Output of a DFT surrogate for possibly hypothetical materials (not first-principles results)

formula	method	remark	result
In0.125Al0.0625Ga0.8125Sb/InP0.5625Sb0.4375 on AlSb(001)	ML-HSE06 with spin–orbit coupling	this method failed a lab check	valence band step from InP₀.₅₆₂₅Sb₀.₄₃₇₅ to In₀.₁₂₅Al₀.₀₆₂₅Ga₀.₈₁₂₅Sb 0.37 eV
junction between Ga₀.₂₅In₀.₇₅As and Cd₀.₃₁₂₅Mg₀.₆₈₇₅S₀.₈₇₅Te₀.₁₂₅ grown on GaAs(001)	ML-HSE06 with spin–orbit coupling	this method failed a lab check	valence band step from Cd₀.₃₁₂₅Mg₀.₆₈₇₅S₀.₈₇₅Te₀.₁₂₅ to In₀.₇₅Ga₀.₂₅As 1.51 eV
junction between Al₀.₈₇₅In₀.₁₂₅N and Al₀.₈₁₂₅In₀.₁₈₇₅N grown on In₀.₀₄₅Ga₀.₉₅₅N(0001)	ML-HSE06 with spin–orbit coupling	this method failed a lab check	valence band step from In₀.₁₈₇₅Al₀.₈₁₂₅N to In₀.₁₂₅Al₀.₈₇₅N -0.13 eV
junction between CdSe₀.₆₂₅S₀.₃₇₅ and InP₀.₇₅As₀.₂₅ grown on InP(001)	ML-HSE06 with spin–orbit coupling	this method failed a lab check	valence band step from InAs₀.₂₅P₀.₇₅ to CdS₀.₃₇₅Se₀.₆₂₅ -0.60 eV
AlAs/In0.5Al0.4375Ga0.0625P on GaAs0.5625P0.4375(001)	ML-HSE06 with spin–orbit coupling	this method failed a lab check	valence band step from In₀.₅Al₀.₄₃₇₅Ga₀.₀₆₂₅P to AlAs 0.20 eV
junction between Al₀.₅₆₂₅In₀.₄₃₇₅As and In₀.₁₂₅Al₀.₃₁₂₅Ga₀.₅₆₂₅As₀.₁₈₇₅Sb₀.₈₁₂₅ grown on InP(001)	ML-HSE06 with spin–orbit coupling	this method failed a lab check	valence band step from In₀.₁₂₅Al₀.₃₁₂₅Ga₀.₅₆₂₅As₀.₁₈₇₅Sb₀.₈₁₂₅ to In₀.₄₃₇₅Al₀.₅₆₂₅As -0.94 eV
junction between Ge₀.₉₃₇₅Si₀.₀₆₂₅ and AlAs grown on Si₀.₁₈₇₅Ge₀.₈₁₂₅(001)	ML-HSE06 with spin–orbit coupling	this method failed a lab check	valence band step from AlAs to Si₀.₀₆₂₅Ge₀.₉₃₇₅ 1.20 eV
In0.1875Ga0.8125As0.0625Sb0.9375/InAs on GaSb(001)	ML-HSE06 with spin–orbit coupling	this method failed a lab check	valence band step from InAs to In₀.₁₈₇₅Ga₀.₈₁₂₅As₀.₀₆₂₅Sb₀.₉₃₇₅ 0.60 eV
junction between Ga₀.₇₅Al₀.₂₅N and Zn₀.₉₃₇₅Cd₀.₀₆₂₅O grown on Mg₀.₁₂₅Zn₀.₈₇₅O(0001)	ML-HSE06 with spin–orbit coupling	this method failed a lab check	valence band step from Cd₀.₀₆₂₅Zn₀.₉₃₇₅O to Al₀.₂₅Ga₀.₇₅N -0.19 eV
junction between Mg₀.₅Hg₀.₅S and In₀.₇₅Al₀.₂₅As₀.₂₅P₀.₇₅ grown on GaAs(001)	ML-HSE06 with spin–orbit coupling	this method failed a lab check	valence band step from In₀.₇₅Al₀.₂₅As₀.₂₅P₀.₇₅ to Hg₀.₅Mg₀.₅S -0.97 eV
junction between MgS and Ga₀.₁₈₇₅In₀.₈₁₂₅P grown on GaAs(001)	ML-HSE06 with spin–orbit coupling	this method failed a lab check	valence band step from In₀.₈₁₂₅Ga₀.₁₈₇₅P to MgS -2.15 eV
CdSe/In0.5Al0.5P on InP(001)	ML-HSE06 with spin–orbit coupling	this method failed a lab check	valence band step from In₀.₅Al₀.₅P to CdSe -0.18 eV
junction between Ga₀.₉₃₇₅Al₀.₀₆₂₅Sb and In₀.₅Ga₀.₅As₀.₃₁₂₅Sb₀.₆₈₇₅ grown on InP(001)	ML-HSE06 with spin–orbit coupling	this method failed a lab check	valence band step from In₀.₅Ga₀.₅As₀.₃₁₂₅Sb₀.₆₈₇₅ to Al₀.₀₆₂₅Ga₀.₉₃₇₅Sb 0.06 eV
junction between In₀.₆₈₇₅Al₀.₃₁₂₅As₀.₇₅P₀.₂₅ and Al₀.₅₆₂₅Ga₀.₄₃₇₅As₀.₄₃₇₅Sb₀.₅₆₂₅ grown on InP(001)	ML-HSE06 with spin–orbit coupling	this method failed a lab check	valence band step from Al₀.₅₆₂₅Ga₀.₄₃₇₅As₀.₄₃₇₅Sb₀.₅₆₂₅ to In₀.₆₈₇₅Al₀.₃₁₂₅As₀.₇₅P₀.₂₅ -0.47 eV
junction between Si and Ga₀.₅₆₂₅Al₀.₄₃₇₅As grown on Ge(110)	ML-HSE06 with spin–orbit coupling	this method failed a lab check	valence band step from Al₀.₄₃₇₅Ga₀.₅₆₂₅As to Si 0.18 eV
junction between CdSe₀.₇₅S₀.₂₅ and ZnTe₀.₈₁₂₅S₀.₁₈₇₅ grown on GaSb(001)	ML-HSE06 with spin–orbit coupling	this method failed a lab check	valence band step from ZnS₀.₁₈₇₅Te₀.₈₁₂₅ to CdS₀.₂₅Se₀.₇₅ -0.81 eV
junction between Cd₀.₅Zn₀.₅S and Si grown on Ge(110)	ML-HSE06 with spin–orbit coupling	this method failed a lab check	valence band step from Si to Zn₀.₅Cd₀.₅S -1.46 eV
junction between AlP₀.₀₆₂₅As₀.₉₃₇₅ and ZnSe grown on GaAs(110)	ML-HSE06 with spin–orbit coupling	this method failed a lab check	valence band step from ZnSe to AlAs₀.₉₃₇₅P₀.₀₆₂₅ 0.51 eV
junction between GaSb₀.₁₈₇₅As₀.₈₁₂₅ and AlP₀.₆₂₅As₀.₃₇₅ grown on InP(001)	ML-HSE06 with spin–orbit coupling	this method failed a lab check	valence band step from AlAs₀.₃₇₅P₀.₆₂₅ to GaAs₀.₈₁₂₅Sb₀.₁₈₇₅ 0.81 eV
junction between Ga₀.₇₅Al₀.₂₅N and Al₀.₈₇₅In₀.₁₂₅N grown on Al₀.₅Ga₀.₅N(101̄0)	ML-HSE06 with spin–orbit coupling	this method failed a lab check	valence band step from In₀.₁₂₅Al₀.₈₇₅N to Al₀.₂₅Ga₀.₇₅N 0.31 eV
junction between InSb₀.₈₇₅P₀.₁₂₅ and In₀.₄₃₇₅Al₀.₅₆₂₅As₀.₁₂₅Sb₀.₈₇₅ grown on InP₀.₁₂₅Sb₀.₈₇₅(110)	ML-HSE06 with spin–orbit coupling	this method failed a lab check	valence band step from In₀.₄₃₇₅Al₀.₅₆₂₅As₀.₁₂₅Sb₀.₈₇₅ to InP₀.₁₂₅Sb₀.₈₇₅ 0.13 eV
junction between Ge and Si₀.₆₈₇₅Ge₀.₂₁₈₇₅Sn₀.₀₉₃₇₅ grown on Si(001)	ML-HSE06 with spin–orbit coupling	this method failed a lab check	valence band step from Si₀.₆₈₇₅Ge₀.₂₁₈₇₅Sn₀.₀₉₃₇₅ to Ge 0.48 eV
In0.25Al0.1875Ga0.5625As/In0.5625Al0.25Ga0.1875P on GaAs(001)	ML-HSE06 with spin–orbit coupling	this method failed a lab check	valence band step from In₀.₅₆₂₅Al₀.₂₅Ga₀.₁₈₇₅P to In₀.₂₅Al₀.₁₈₇₅Ga₀.₅₆₂₅As 0.60 eV
junction between Al₀.₆₈₇₅Ga₀.₃₁₂₅As₀.₈₇₅P₀.₁₂₅ and Ga₀.₇₅Al₀.₂₅As grown on AlAs(001)	ML-HSE06 with spin–orbit coupling	this method failed a lab check	valence band step from Al₀.₂₅Ga₀.₇₅As to Al₀.₆₈₇₅Ga₀.₃₁₂₅As₀.₈₇₅P₀.₁₂₅ -0.29 eV
junction between AlSb and MgTe₀.₆₂₅S₀.₃₇₅ grown on GaSb(001)	ML-HSE06 with spin–orbit coupling	this method failed a lab check	valence band step from MgS₀.₃₇₅Te₀.₆₂₅ to AlSb 1.35 eV
junction between InAs and GaSb₀.₁₂₅As₀.₈₇₅ grown on AlAs₀.₂₅Sb₀.₇₅(001)	ML-HSE06 with spin–orbit coupling	this method failed a lab check	valence band step from GaAs₀.₈₇₅Sb₀.₁₂₅ to InAs -0.32 eV
junction between In₀.₁₂₅Al₀.₁₈₇₅Ga₀.₆₈₇₅As and AlSb₀.₈₁₂₅P₀.₁₈₇₅ grown on InP(001)	ML-HSE06 with spin–orbit coupling	this method failed a lab check	valence band step from AlP₀.₁₈₇₅Sb₀.₈₁₂₅ to In₀.₁₂₅Al₀.₁₈₇₅Ga₀.₆₈₇₅As -0.22 eV
junction between Zn₀.₆₈₇₅Mg₀.₃₁₂₅O and Ga₀.₆₂₅In₀.₃₇₅N grown on ZnO(0001)	ML-HSE06 with spin–orbit coupling	this method failed a lab check	valence band step from In₀.₃₇₅Ga₀.₆₂₅N to Mg₀.₃₁₂₅Zn₀.₆₈₇₅O -0.55 eV
In0.5625Ga0.4375P/AlAs0.0625Sb0.9375 on In0.875Al0.125As(001)	ML-HSE06 with spin–orbit coupling	this method failed a lab check	valence band step from AlAs₀.₀₆₂₅Sb₀.₉₃₇₅ to In₀.₅₆₂₅Ga₀.₄₃₇₅P -0.37 eV
In0.1875Al0.5625Ga0.25N/GaN on Mg0.125Zn0.875O(0001)	ML-HSE06 with spin–orbit coupling	this method failed a lab check	valence band step from GaN to In₀.₁₈₇₅Al₀.₅₆₂₅Ga₀.₂₅N -0.24 eV
junction between In₀.₅₆₂₅Al₀.₀₆₂₅Ga₀.₃₇₅P and Ga₀.₄₃₇₅Al₀.₅₆₂₅As grown on GaAs(001)	ML-HSE06 with spin–orbit coupling	this method failed a lab check	valence band step from Al₀.₅₆₂₅Ga₀.₄₃₇₅As to In₀.₅₆₂₅Al₀.₀₆₂₅Ga₀.₃₇₅P -0.18 eV
junction between In₀.₆₂₅Al₀.₀₆₂₅Ga₀.₃₁₂₅As and AlP₀.₈₇₅As₀.₁₂₅ grown on InP(001)	ML-HSE06 with spin–orbit coupling	this method failed a lab check	valence band step from AlAs₀.₁₂₅P₀.₈₇₅ to In₀.₆₂₅Al₀.₀₆₂₅Ga₀.₃₁₂₅As 0.57 eV